Surrogate-model predictions

We ran surrogate r²SCAN+rVV10 on ScSb(100) on an AlB2-type YSi2(10-10) substrate and found that its work of separation is 1.06 J/m².